Estimated by a model fitted to DFT

## α-Al2O3 (R-3c), one Cr atom in an interstitial position immediately neighbouring an extra O atom between lattice sites
surrogate HSE06 results
remark: shallow levels aren't counted
distance of the -1/-2 level below the conduction band: 1.77 eV